Within ML-r²SCAN with HSE06 band edges, a missing Sc atom (v_Sc) in ordered Sc0.5Al0.5N (Imm2) (remark: further charges may be stable) is found to have a trap level Et − Ev (0/−1) of 1.48 eV.
A missing O atom (v_O) in lanthanum copper indium oxide (LaCu2InO5) (P1) was studied in ML-r²SCAN with HSE06 band edges (remark: further charges may be stable), where its trap level Et − Ev (0/−1) equals 1.91 eV.
A missing S atom (v_S) in FrAuSiS3 (C2/m) was studied in ML-r²SCAN+rVV10 with HSE06 band edges (remark: further charges may be stable), where its trap level Et − Ev (0/−1) equals 2.80 eV.
Mg on the Dy site (Mg_Dy) in potassium dysprosium sulfide (KDyS2) (R-3m) was studied in ML-DD-RSH-CAM (remark: further charges may be stable; 4f levels left out), where its trap level Et − Ev (0/−1) equals 0.92 eV.
Mn on the Zn site (Mn_Zn) in strontium zinc nitride (Sr2ZnN2) (I4/mmm) was studied in ML-r²SCAN with HSE06 band edges (remark: further charges may be stable), where its trap level Et − Ev (0/−1) equals 1.22 eV.
Within ML-r²SCAN with HSE06 band edges, Y on the Ce site (Y_Ce) in cerium manganese selenide (Ce2MnSe4) (Pc) (remark: further charges may be stable) is found to have a trap level Et − Ev (0/−1) of 1.54 eV.
Within ML-hybrid DFT (HSE06), C on the O site (C_O) in K2Rb2CaHgO4 (P2_13) (remark: further charges may be stable) is found to have a trap level Et − Ev (0/−1) of 3.12 eV.
Within ML-r²SCAN with HSE06 band edges, N on the O site (N_O) in potassium thallium oxide (KTlO2) (R-3m) (remark: further charges may be stable) is found to have a trap level Et − Ev (0/−1) of 1.58 eV.
Fe on the Mg site (Fe_Mg) in lithium magnesium germanide (Li2MgGe) (P-43m) was studied in ML-r²SCAN with HSE06 band edges (remark: further charges may be stable), where its trap level Et − Ev (0/−1) equals 0.27 eV.
Within ML-r²SCAN with HSE06 band edges, Al on the Tm site (Al_Tm) in lithium thulium zirconium selenide (LiTmZrSe4) (P4_122) (remark: further charges may be stable; 4f levels left out) is found to have a trap level Et − Ev (0/−1) of 2.01 eV.
Within ML-r²SCAN+rVV10 with HSE06 band edges, a missing Ca atom (v_Ca) in beryllium calcium antimonide (BeCa2Sb2) (P-3m1) (remark: further charges may be stable) is found to have a trap level Et − Ev (0/−1) of 0.00 eV.
A missing As atom (v_As) in lithium yttrium zinc arsenide (LiYZnAs2) (P3m1) was studied in ML-hybrid DFT (HSE06) (remark: further charges may be stable), where its trap level Et − Ev (0/−1) equals 1.00 eV.
Within ML-DD-RSH-CAM, Fr on the Rh site (Fr_Rh) in francium rhodium oxide (Fr4RhO5) (I4) (remark: further charges may be stable) is found to have a trap level Et − Ev (0/−1) of 2.09 eV.
Within ML-r²SCAN with HSE06 band edges, Se vacancy in Sc3BSe6 (P31m) (remark: further charges may be stable) is found to have a trap level Et − Ev (0/−1) of 1.67 eV.
Within ML-r²SCAN+rVV10 with HSE06 band edges, N on Se's site in Sb2SiSe7 (P-1) (remark: further charges may be stable) is found to have a trap level Et − Ev (0/−1) of 0.35 eV.
Within ML-r²SCAN with HSE06 band edges, As on the Se site (As_Se) in Ho2TeSe2 (C2/m) (remark: further charges may be stable; 4f levels left out) is found to have a trap level Et − Ev (0/−1) of 0.36 eV.